Approximate values: calculated results with some random noise added.

When C on O's site next to Zn on Al's site in alpha-Al2O3 (R-3c) (remark: C_O–Zn_Al(+3) has rearranged away from the named sites) is treated with approximate HSE06, the transition level above valence band (+3/+2) is 2.34 eV.
Density functional theory with approximate r²SCAN puts the migration barrier (in all three dimensions) for Si_i migration in ZnTe (F-43m, zinc-blende, 2+ charge state) at 1.2 eV.
The approximate HSE06 number for the migration barrier (within the (0 0 1) plane) of Cr migration by the interstitial mechanism in MoS2 (P63/mmc, bulk 2H, charge +1, unpaired electrons: 5) is 0.24 eV.
System: In for Si in the film (site 10, with 4 Ti and 3 Si as neighbours) at a contact of amorphous Ti0.50Si0.50 on Si, wide sample 10; functional: approximate r2SCAN (Ansatz, unrelaxed, spin orbit: False); shift of the electron barrier: 0.1 eV.
For Al0.75In0.25N/Ga0.9375Al0.0625N on GaN(0001), the electron barrier from the first layer into the second at the approximate HSE06 + spin-orbit coupling level of theory is about 0.0 eV.
The approximate r2SCAN+rVV10 with HSE06 band edges result for the electron barrier of a Pm (0001) contact to YF3 (111) (remark: this method failed a lab check: a barrier's change between two metals on one substrate; 4f levels left out) is about 2.44 eV.
Property: upper bound on the migration barrier (within the (0 1 0) plane); system: Ca_i migration in HfO2 (Pca2_1, polar orthorhombic, 2+ charge state) (remark: r2SCAN's barrier changed by +0.47 eV from the smaller supercell to the larger, so it may not be converged in the cell's size); approximate r²SCAN value: 2.50 eV.
The value we adopt for the approximate r2SCAN+rVV10 work of separation of α-W (110) on top of SrNbO3 (101) is about 3.24 J/m².
The energy relative to the main interface site (in place of Al, in the interior of In0.5Al0.5As) obtained with approximate r²SCAN for Mg substituting for Al, Ga or In at the In0.5Al0.5As/In0.5Ga0.5As(001) interface (1.44×10¹⁴ per cm²) is 0.14 eV.
According to approximate r²SCAN, the binding energy (positive if they attract) (P_Si(+1) + C_i(-2) → P_Si–C_i(-1)) for the phosphorus–carbon complex (P_Si–C_i) in 4H-SiC equals about 2.2 eV.
For the hafnium–nitrogen complex (Hf_Si–N_O) in α-quartz SiO2, the binding energy (positive if they attract) (between neutral defects) at the approximate HSE06 level of theory is -0.4 eV.
Evaluating the migration barrier (in all three dimensions) for O_i migration in Cu (Fm-3m, fcc) with approximate r²SCAN gives 0.92 eV.
Modelling vacancy-assisted diffusion of substitutional nickel on calcium sites in CaF2 (Fm-3m, fluorite-type, 2- charge state, unpaired electrons: 2) with approximate r²SCAN, one finds that the top of the highest hop in which the guest moves is 1.2 eV.
